| Compound | Symmetry | Theory | Result |
|---|---|---|---|
| (11-20)-oriented MoTi₂N₄ surface | P6₃/mmc | ML-r2SCAN | surface energy per unit area 2.3 J m⁻² |
| La2AuGe3 | Imm2 | ML-r2SCAN | ħω_p 3.2 eV |